Values estimated by a neural network for known or invented materials (not simulated directly):

Zr₄Ta₃Zn₂InFe in P4̄m2, No. 115 by ML-r2SCAN => plasma frequency ω_p 2.70 eV